Properties predicted by machine learning (not first-principles results)

Ga0.6875Al0.3125Sb/Al0.75In0.25As (substrate: GaAs0.0625Sb0.9375(001)) by ML-HSE06+SOC (remark: this method failed a lab check) -> conduction band offset of In0.25Al0.75As with respect to Al0.3125Ga0.6875Sb -0.32 eV
Ge/Si0.625Ge0.34375Sn0.03125 (substrate: Si(110)) by ML-HSE06+SOC (remark: this method failed a lab check) -> conduction band offset of Si0.625Ge0.34375Sn0.03125 with respect to Ge -0.12 eV
Ga0.8125Al0.1875As/Ga0.5In0.5P (substrate: GaAs(001)) by ML-HSE06+SOC (remark: this method failed a lab check) -> conduction band offset of In0.5Ga0.5P with respect to Al0.1875Ga0.8125As 0.04 eV
In0.875Al0.125P/In0.3125Al0.6875As0.875P0.125 on In0.625Al0.375As(001) by ML-HSE06+SOC (remark: this method failed a lab check) -> conduction band offset of In0.3125Al0.6875As0.875P0.125 with respect to In0.875Al0.125P 0.34 eV
Al0.375Ga0.625As0.5625Sb0.4375/Al0.0625Ga0.9375As0.0625Sb0.9375 (substrate: InAs(001)) by ML-HSE06+SOC (remark: this method failed a lab check) -> conduction band offset of Al0.0625Ga0.9375As0.0625Sb0.9375 with respect to Al0.375Ga0.625As0.5625Sb0.4375 0.11 eV
Cd0.625Hg0.375S/AlSb (substrate: In0.625Al0.375As(001)) by ML-HSE06+SOC (remark: this method failed a lab check) -> conduction band offset of AlSb with respect to Hg0.375Cd0.625S 1.28 eV
In0.5625Al0.375Ga0.0625As/In0.8125Al0.0625Ga0.125As0.375P0.625 (substrate: InP(001)) by ML-HSE06+SOC (remark: this method failed a lab check) -> conduction band offset of In0.8125Al0.0625Ga0.125As0.375P0.625 with respect to In0.5625Al0.375Ga0.0625As -0.13 eV
ZnSe0.3125Te0.6875/GaAs0.875P0.125 on ZnSe0.75Te0.25(110) by ML-HSE06+SOC (remark: this method failed a lab check) -> conduction band offset of GaAs0.875P0.125 with respect to ZnSe0.3125Te0.6875 -0.76 eV
AlSb/Hg0.375Mg0.625S0.9375Se0.0625 (substrate: InP(110)) by ML-HSE06+SOC (remark: this method failed a lab check) -> conduction band offset of Hg0.375Mg0.625S0.9375Se0.0625 with respect to AlSb -0.69 eV
Ga0.8125Al0.1875N/Al0.75In0.25N (substrate: ZnO(0001)) by ML-HSE06+SOC (remark: this method failed a lab check) -> conduction band offset of In0.25Al0.75N with respect to Al0.1875Ga0.8125N -0.04 eV
InAs/Al0.625Ga0.375As0.4375Sb0.5625 (substrate: Al0.8125Ga0.1875Sb(001)) by ML-HSE06+SOC (remark: this method failed a lab check) -> conduction band offset of Al0.625Ga0.375As0.4375Sb0.5625 with respect to InAs 1.09 eV
Al0.8125Ga0.1875P/AlAs0.5P0.5 on InP(001) by ML-HSE06+SOC (remark: this method failed a lab check) -> conduction band offset of AlAs0.5P0.5 with respect to Al0.8125Ga0.1875P 0.10 eV
GaSb0.25As0.75/GaP0.4375As0.5625 (substrate: In0.375Ga0.625As(001)) by ML-HSE06+SOC (remark: this method failed a lab check) -> conduction band offset of GaAs0.5625P0.4375 with respect to GaAs0.75Sb0.25 0.19 eV
Al0.625Ga0.375As0.125Sb0.875/Al0.8125In0.1875As (substrate: GaSb(001)) by ML-HSE06+SOC (remark: this method failed a lab check) -> conduction band offset of In0.1875Al0.8125As with respect to Al0.625Ga0.375As0.125Sb0.875 -0.48 eV
Cd0.3125Zn0.6875Se/Al0.5In0.5P (substrate: InP(001)) by ML-HSE06+SOC (remark: this method failed a lab check) -> conduction band offset of In0.5Al0.5P with respect to Zn0.6875Cd0.3125Se 0.31 eV
Ge/In0.875Ga0.125As0.5P0.5 (substrate: GaAs(001)) by ML-HSE06+SOC (remark: this method failed a lab check) -> conduction band offset of In0.875Ga0.125As0.5P0.5 with respect to Ge -0.28 eV